We used a machine-learned model to estimate what the named method would give for every value below; these are not calculations or measurements. Some random noise has been added.

The table lists the ML-r2SCAN film-substrate work of separation (including relaxation, with the impurity remaining on the surface where it is more stable) for the Mg(0001)/Ti-terminated Ti2GaC(0001) boundary decorated with fluorine at an areal density of 12.3 nm^-2 (remark: not checked against measurements) as about 0.1 J m⁻².
In the ML-r2SCAN description of the interface between Cr(110) and CaF2(111) containing 6.9e14 atoms/cm² of sulfur (remark: not checked against measurements), the work of separation (relaxed separated slabs minus the joined interface, per unit area, with the impurity on its preferred side) is 0.1 J m⁻².
[ML-r2SCAN+rVV10] The work of separation (relaxed, with the impurity staying on whichever surface gives the lower energy) for CaTiO3(100) coated with Rh(001), with 12.3 atoms of hydrogen per square nanometre at the boundary (remark: this method failed a lab check: a work of adhesion's change between two substrates) is 0.6 J m⁻².
We report the ML-r2SCAN+rVV10 relaxed film-substrate work of separation for the Rh(111)/Pt-terminated PtCoO2(0001) junction incorporating 4.2 chlorine atoms per square nanometre (remark: this method has passed no lab check, and failed one on pairs that react) as about 2.4 J m⁻².
For reference, the ML-r2SCAN+rVV10 impurity-modified work of separation for an overlayer of Rh(001) on ZnGa2O4(001) with 8.7 atoms of nitrogen per square nanometre at the buried interface (remark: this method failed a lab check: a work of adhesion's change between two substrates) is 0.48 J m⁻².
If ML-r2SCAN is used for Ru(0001) on B-terminated NbB2(0001) with hydrogen impurities at 3.4e14 cm⁻² trapped beneath the film (remark: not checked against measurements), the resulting work of separation is 3.37 J m⁻².
Based on ML-r2SCAN+rVV10, the separation energy per unit area (after relaxation, impurity kept on the side that minimizes the energy) for the interface between Au(001) and VB(111) containing carbon at a coverage of 2/3 ML (remark: this method has passed no lab check, and failed one on pairs that react) is estimated at 1.5 J m⁻².
For K(110) in contact with MoC(10-11) across an interface containing hydrogen impurities at 3.3e14 cm⁻² (remark: not checked against measurements), we find the ML-r2SCAN relaxed separation work (lower of the values for leaving the impurity on the film or on the substrate) to be 0.7 J m⁻².
Checked the ML-r2SCAN+rVV10 separation energy per unit area (after relaxation, impurity kept on the side that minimizes the energy) for Ni(111) on HfSiO4(100) with nitrogen impurities at 7.7e14 cm⁻² between them (remark: this method failed a lab check: a work of adhesion's change between two substrates) and got 1.2 J m⁻².
Q: What is the ML-r2SCAN+rVV10 relaxed interfacial work of separation for the Be(0001)/B-terminated NbB2(0001) boundary decorated with a sheet density of 1.2e15 aluminum atoms per cm² (remark: this method has passed no lab check, and failed one on pairs that react)? A: 3.1 J m⁻².
The relaxed adhesion energy (work per area to split the interface, minimized over which surface keeps the impurity) obtained with ML-r2SCAN+rVV10 for PtCoO2(11-20) covered first with 0.89 ML of zirconium and then with Ce(111) (remark: this method has passed no lab check, and failed one on pairs that react) is 1.9 J m⁻².
System: the Bi(0001)/C49-type TiSi2(010) interface with 13.3 atoms of sulfur per square nanometre (remark: not checked against measurements); functional: ML-r2SCAN; work of adhesion (energy per area to part the interface into relaxed surfaces, leaving the impurity where the energy is lower): 0.1 J m⁻².
We report the ML-r2SCAN+rVV10 interfacial work of separation (both surfaces relaxed, impurity retained by the one that binds it more strongly) for Au(001)/rutile-type GeO2(100) with 1/3 ML of boron between film and substrate (remark: this method failed a lab check: a work of adhesion's change between two substrates) as 0.8 J m⁻².
The ML-r2SCAN+rVV10 functional places the work of separation (relaxed separated slabs minus the joined interface, per unit area, with the impurity on its preferred side) for Mo(110) on BaO-terminated BaTiO3(001) with boron at 0.67 monolayer coverage trapped beneath the film (remark: this method failed a lab check: a work of adhesion's change between two substrates) at 1.4 J m⁻².
